Estimated by a model fitted to DFT

SnO2 (110) covered by AcCl3 (10-10) by ML-predicted r2SCAN+rVV10 => work of separation 0.9 J/m²
P63/mmc Be(0001) on R-3m Sr3P2O8(0001) by ML-predicted r2SCAN+rVV10 (remark: this method failed a lab check: work of separation) => work of separation 0.4 J/m²
I4/mcm Mo5Si3(101) on C2/m MgV2O6(001) by ML-predicted r2SCAN+rVV10 (remark: this method failed a lab check: work of separation) => work of separation 2.3 J/m²
Os (0001) covered by NdPt2 (110) by ML-predicted r2SCAN+rVV10 => work of separation 3.9 J/m²